None of the values below was calculated or measured; each is a machine-learned estimate of what the named method would yield. Some random noise has been added.

Using estimated r2SCAN+rVV10, we find that the relaxed film-substrate work of separation for Li(110)/ZnO(10-10) with 9.0e14 P atoms per square centimetre between film and substrate (remark: this method failed a lab check: a work of adhesion's change between two substrates) is 1.3 J/m2.
The estimated r²SCAN data give the interfacial dopant segregation energy for the Cr_i defect at the Si(001) face beneath a layer of Sc0.8Y0.2O1.5 (remark: an idealized interface; a learned potential made the glass) as 0.1 eV.
The table lists the estimated r²SCAN segregation energy per atom (most stable interface position minus a position inside the semiconductor) for a single Nb interstitial at the boundary between SiGe(110) and a film of Nb (bcc) (remark: an idealized interface) as -2.37 eV.
Property: complex binding energy (neutral pair from neutral constituents, positive if bound); system: the Mn$_{Si}$–P$_{Si}$ complex in zinc-blende SiGe (an ordered alloy); estimated HSE06 value: 1.6 eV.
For the Rh2Sb/Si(110) interface with Te substituting for Si (remark: an idealized interface), the estimated r²SCAN segregation energy (energy change on moving the dopant from inside the semiconductor to its most stable interface site) is -2.07 eV.
